Surrogate-model predictions

According to ML-predicted HSE06, As occupying one Si site in the first coordination shell of an interstitial Co atom in 4H-SiC (remark: shallow levels aren't counted) has a E(+2/+1) − E_VBM of 1.86 eV.
At the ML-estimated HSE06 level, Na on Hf's site next to interstitial Cu in monoclinic HfO2 in P21/c (remark: shallow levels aren't counted) shows a transition level above valence band (+2/+1) of 0.69 eV.
According to surrogate HSE06, the 1NN complex of one Ge atom in place of a host Al atom with a single Mo atom replacing Al in alpha-Al2O3 in R-3c (remark: shallow levels aren't counted) has a (+1/-1) level measured from the valence band maximum of 5.43 eV.
At the ML-HSE06 level, substitutional W on the Al sublattice beside an As_N substitution in wurtzite AlN (remark: shallow levels aren't counted) shows a thermodynamic +2/+1 level above the valence band of 2.48 eV.
According to surrogate HSE06, the Ca_Zn-Mg_Ga pair in InGaZnO4 in P2/m (an ordered alloy) (remark: shallow levels aren't counted) has a 0/-1 charge-state transition energy above the VBM of 0.53 eV.
At the ML-HSE06 level, a C atom occupying a N site next to C at a N site in β-Si3N4 (remark: shallow levels aren't counted) shows a E(+1/0) − E_VBM of 1 eV.
At the estimated HSE06 level, C on P's site next to Ga on P's site in zinc-blende InP (remark: shallow levels aren't counted) shows an energy of the -1/-2 transition above the valence band top of 1.16 eV.
At the estimated HSE06 level, Mn substituting for Ti and one C atom in an interstitial position on neighbouring sites in rutile TiO2 (remark: shallow levels aren't counted) shows a ε(+6/+5) − E_V of 0.04 eV.